Machine-learning estimates, not calculations

- diamond cubic elemental silicon [Fd3̄m], Beᵢ–Te_Si complex: estimated hybrid DFT (HSE06) association energy ((Te_Si–Beᵢ)²⁺ formed from Te_Si²⁺ + Beᵢ⁰, positive = bound) 0.81 eV